Formula & Symmetry & Functional & Vacuum work function [eV] \\
\hline
Ru$_{5}$BeSi$_{2}$ (321) & I4/mcm, tetragonal & ML-r2SCAN & 4.74 \\